Output of a DFT surrogate for known or invented materials (not first-principles results).

According to ML-r2SCAN+rVV10, the LaMgGaTe4(110) surface (Ama2) has an ionization potential of 5.72 eV. At the ML-r2SCAN+rVV10 with HSE06 band edges level, Pm-3m CoGa(110) on Cmc21 Gd3GaO6(110) (remark: this method failed a lab check; 4f levels left out) shows an electron barrier of 2.37 eV. According to ML-DFT (r2SCAN), AuB (Fm-3m) has a predicted band gap of 0.00 eV. At the ML-RPBE level, the (20-1) surface of Fe2Ca7O6 (C2/m) shows an adsorption energy of C by RPBE of 3.19 eV. According to an ML model of a dielectric-dependent hybrid + SOC, the KxNa1−xSbO3 (x = 0.5)/BaTiO3 interface grown on SrSn0.25Ti0.75O3(001) (remark: this method failed a lab check) has an electron barrier from the first layer into the second of 1.87 eV. According to ML-DFT (r2SCAN), the Sr2Pd3(001) surface (Cmce) has a work function of 2.62 eV. At the ML-DFT (r2SCAN) level, LuBC (Cmcm) shows a plasma frequency of 4.30 eV. At the ML-DFT (r2SCAN) level, RuPtAs6 (C2/m) shows a formation energy of -0.40 eV/atom. According to ML-r2SCAN+rVV10 with HSE06 band edges, the trigonal La2O2S(01-11)/cubic BaO(100) heterojunction has a valence offset (film less substrate) of -0.07 eV. At the ML-DFT (r2SCAN) level, Bi6Sb2WO17 (Pnn2) (temperature: 300) shows a mean lattice thermal conductivity with one isotope of each element at 300 K by the Boltzmann equation in r2SCAN of 1.41 W/(m K). At the ML-r2SCAN with hybrid band edges level, amorphous Mg0.7Ta0.3O1.45 on monolayer WS2 (remark: a learned potential made the glass; this method failed a lab check) shows an electron barrier of 2.39 eV. At the ML-DFT (r2SCAN) level, rubidium germanide (I4_1/acd) shows an electron effective mass of 0.53 m_e.